Q: What does ML-r²SCAN+rVV10 give for the (100) Al5BiTe3P6 surface [Fdd2] (from the bulk band edges)?
A: The ionization energy is 5.24 eV.

Q: What does ML-HSE06 give for the (010) phosphorus trioxide surface [P21/c] (from the bulk band edges)?
A: The ionization energy is 6.70 eV.

Task: estimate the ML-HSE06 result for the (100) lithium yttrium molybdate surface [P2/c] (from the bulk band edges).
Answer: ionization energy 8.47 eV

Q: What does ML-HSE06 give for the (201) Sr2ZnSiS5 surface [P4/nmm] (from the bulk band edges)?
A: The ionization energy is 5.88 eV.

Q: What does ML-HSE06 give for the (010) Ra7CaAlF19 surface [Pnma] (from the bulk band edges)?
A: The ionization energy is 7.99 eV.

Q: What does ML-HSE06 give for the (010) barium zincate surface [Pna21] (from the bulk band edges)?
A: The ionization energy is 4.99 eV.

Task: estimate the ML-r2SCAN result for the (24-1) KYO2 surface [C2/c] (from the bulk band edges).
Answer: ionization energy 4.17 eV

Q: What does ML-r2SCAN give for the (001) RaNaB3F12 surface [C2] (from the bulk band edges)?
A: The ionization energy is 9.97 eV.

Task: estimate the ML-r²SCAN+U result for a (120)-oriented surface of sodium cuprate(III) [Pnnm] (from the bulk band edges).
Answer: ionization energy 6.07 eV

Q: What does ML-HSE06 give for the (001) aluminum chloride surface [C2/m] (from the bulk band edges)?
A: The ionization energy is 8.83 eV.

Q: What does ML-HSE06 give for the (110) Mg4V12PdWO36 surface [Cmc21] (from the bulk band edges)?
A: The ionization energy is 7.45 eV.

Q: What does ML-r2SCAN give for the (01-12) Sr3CuIrO6 surface [R-3c] (from the bulk band edges)?
A: The ionization energy is 2.73 eV.

Q: What does ML-HSE06 give for the (0001) Gd(SH)S surface [R-3m] (from the bulk band edges)?
A: The ionization energy is 5.65 eV.

Q: What does ML-r2SCAN give for the (01-1) C12H19Ga surface [P-1] (from the bulk band edges)?
A: The ionization energy is 4.81 eV.

Task: estimate the ML-HSE06 result for the (100) surface of SrCeO3 [P4mm] (from the bulk band edges).
Answer: ionization energy 5.38 eV

Q: What does ML-HSE06 give for the (001) neodymium indate surface [Pnma] (from the bulk band edges) (remark: 4f levels left out)?
A: The ionization energy is 6.37 eV.

Q: What does ML-r²SCAN+U give for the (11-1) KMnSn3O8 surface [Cm] (from the bulk band edges)?
A: The ionization energy is 5.19 eV.

Task: estimate the ML-HSE06 result for a (11-1)-oriented surface of Ra5Nb2O9(O2) [C2/c] (from the bulk band edges).
Answer: ionization energy 4.11 eV

Q: What does ML-r2SCAN give for the (100) GaCrTaO6 surface [P42nm] (from the bulk band edges)?
A: The ionization energy is 7.11 eV.

Task: estimate the ML-HSE06 result for the (100) SrCaMgSbAs surface [Cmc21] (from the bulk band edges).
Answer: ionization energy 4.06 eV

Q: What does ML-r2SCAN give for the (010) LuSiBO5 surface [P21/c] (from the bulk band edges)?
A: The ionization energy is 7.94 eV.

Q: What does ML-HSE06 give for the (001) Gd3Si6N11 surface [P4bm] (from the bulk band edges)?
A: The ionization energy is 4.81 eV.

Q: What does ML-r2SCAN give for the (010) InLaO3 surface [Cm] (from the bulk band edges)?
A: The ionization energy is 5.28 eV.

Q: What does ML-r²SCAN+U give for the (011) NiGeF6 surface [P1] (from the bulk band edges)?
A: The ionization energy is 10.28 eV.